Estimates for ideal, clean interfaces

compound & method & remark & result \\
\hline
P63/mmc Ta3AlC2(0001) on P-3m1 MgBr2(0001) & ML-r2SCAN+rVV10 & this method failed a lab check: work of separation & work of separation per unit area 0.2 J m-2 \\
C54-structured TiSi$_{2}$ (111) covered by Sc (0001) & ML-r2SCAN+rVV10 & this method has passed no lab check, and failed one on pairs that react & interface separation energy 3.3 J m-2 \\
Pa-3 PdAs2(110) on Fd-3m Mg2GeO4(110) & ML-r2SCAN+rVV10 & this method failed a lab check: work of separation & work of separation per unit area 1.5 J m-2 \\
P63/mmc Re(0001) on P63mc BeO(0001)A & ML-r2SCAN+rVV10 & this method failed a lab check: work of separation & work of separation per unit area 2.1 J m-2 \\